Estimates for ideal, clean interfaces

Crystal  Method  Remark  Result
AlB2-type YSi2(10-10)/YB2(10-10)  ML-estimated r²SCAN+rVV10  -  work of separation per unit area 3.4 J/m²
Co2Si(100)/LaCd(100)  ML-estimated r²SCAN+rVV10  -  work of separation per unit area 3.9 J/m²
Sr2Sn(100)/CaSb2O6(10-12)  ML-estimated r²SCAN+rVV10  -  work of separation per unit area 2.6 J/m²
K2Se3(110)/rhombohedral CuAlO2(01-12)  ML-estimated r²SCAN+rVV10  -  work of separation per unit area 0.5 J/m²
Cu(111)/TbAs(100)  ML-estimated r²SCAN+rVV10  -  work of separation per unit area 1.8 J/m²
Fm-3m TiC(100) on Cmcm HfGe2(021)  ML-estimated r²SCAN+rVV10  -  work of separation per unit area 1.8 J/m²
CsBr(100)/BaF2(110)  ML-estimated r²SCAN+rVV10  -  work of separation per unit area 0.2 J/m²
P63/mmc Ti2GaN(0001) on Fm-3m CaF2(111)  ML-estimated r²SCAN+rVV10  this method failed a lab check: work of separation  work of separation per unit area 0.8 J/m²
Pm-3m BaZrO3(110) on Pm-3m BaSnO3(110)  ML-estimated r²SCAN+rVV10  -  work of separation per unit area 3.3 J/m²
Ca2Si(100)/Ba3As2O8(0001)  ML-estimated r²SCAN+rVV10  -  work of separation per unit area 0.9 J/m²
Pt(100)/BaPd(010)  ML-estimated r²SCAN+rVV10  -  work of separation per unit area 2.5 J/m²
WSi2(110)/TiIr3(110)  ML-estimated r²SCAN+rVV10  -  work of separation per unit area 5.2 J/m²
Pna21 CdP2(110) on I-42d MgSiAs2(100)  ML-estimated r²SCAN+rVV10  -  work of separation per unit area 1.3 J/m²
P4/mcc TaTe4(110) on P21/c Pt5Se4(001)  ML-estimated r²SCAN+rVV10  -  work of separation per unit area 0.5 J/m²
Pd(001) on BaSO4(100) (baryte structure)  ML-estimated r²SCAN+rVV10  this method failed a lab check: a work of adhesion's change between two substrates  interface separation energy 0.6 J/m²
LiPb(10-11)/NbTe2(20-1)  ML-estimated r²SCAN+rVV10  -  work of separation per unit area 1 J/m²
Pm-3n W(100) on C2/m Sr2Ru3O10(10-1)  ML-estimated r²SCAN+rVV10  -  work of separation per unit area 4.8 J/m²
IrSi(011)/ScB2(11-20)  ML-estimated r²SCAN+rVV10  -  work of separation per unit area 4.8 J/m²
Mg(10-10)/ZrH2(101)  ML-estimated r²SCAN+rVV10  -  work of separation per unit area 1.6 J/m²
Ag2ZnSiS4(010)/In4Se3(010)  ML-estimated r²SCAN+rVV10  -  work of separation per unit area 0.3 J/m²
Ti2O3(11-20)/TaMoN(001)  ML-estimated r²SCAN+rVV10  -  work of separation per unit area 2.1 J/m²
Pm-3m SrTl(100) on P-3m1 Ag2F(01-11)  ML-estimated r²SCAN+rVV10  -  work of separation per unit area 2.7 J/m²
R-3c InF3(0001) on R-3m Tl2O(0001)  ML-estimated r²SCAN+rVV10  -  work of separation per unit area 0.5 J/m²
Al(111)/Nb3Si2(111)  ML-estimated r²SCAN+rVV10  -  work of separation per unit area 3.4 J/m²